At the ML-r2SCAN+U level, the (0001) surface of Ni9Li4O11 [R-3m] (from the bulk band edges) shows an ionization energy of 3.40 eV.
According to ML-DD-RSH-CAM with spin-orbit coupling, Bi4Sb2S9 [C2/c] has a predicted energy band gap of 1.66 eV.
At the ML-r2SCAN level, LuNaS2 [C2] shows a clamped-ion permittivity ε_∞ computed with the r2SCAN functional of 4.90.
According to ML-r2SCAN, the (001) surface of InSc7Lu8O24 [P-1] has an ionization energy of 5.62 eV.
According to ML-r2SCAN+rVV10, amorphous Te90N10 oxide (remark: a learned potential made the glass) has a per-atom formation energy of -1.09 eV atom⁻¹.
At the ML-r2SCAN+rVV10 level, AlGa2SbTe6 [C2/m] (T = 300 K) shows an isotopically pure κ_ph of 1.32 W/(m K).
According to ML-r2SCAN+rVV10, amorphous Y53Sr47 at 2.854 g/cm³ (remark: a learned potential made the glass) has a per-atom formation energy of 0.20 eV atom⁻¹.
According to ML-r2SCAN and r2SCAN+rVV10, Sn2Ge4TeSe2S3 [Cmc2_1] has a static dielectric constant κ of 24.7.
According to ML-r2SCAN, Ti3Pd5 on 4H-SiC(000-1) has an interfacial energy σ of 1.48 J/m².
According to ML-r2SCAN, a neutral Mg vacancy in PmMg6Al3Co2Pt8 [C2/m] (Mg-rich) has a formation enthalpy of 2.23 eV.
At the ML-HSE06 with spin–orbit coupling level, GaAs0.625P0.375/Si0.875Sn0.125 on Ge(001) (remark: this method failed a lab check) shows a conduction band discontinuity ΔE_c (positive if higher in Si0.875Sn0.125) of -0.53 eV.
At the ML-r2SCAN with HSE06 band edges level, Gd on Ca's site in Ca3CrN4 [Pnma] (remark: further charges may be stable; 4f levels left out) shows an acceptor ionization energy (0/-1) of 2.67 eV.
At the ML-r2SCAN+U+rVV10 level, RuSiSe6 [P-1] shows a ΔE_f of -0.29 eV atom⁻¹.
According to ML-r2SCAN+D3, amorphous Ge19As8S73 (remark: a learned potential made the glass) has a ΔE_form of -0.16 eV atom⁻¹.
According to ML-r2SCAN+rVV10, a Co (0001)/CdF2 (110) (fluorite structure) stack (remark: this method failed a lab check) has a work of separation W_sep of 1.23 J/m².
According to ML-r2SCAN+rVV10, FrTl3Cl4 [Cmmm] has a ΔE_f of -1.44 eV atom⁻¹.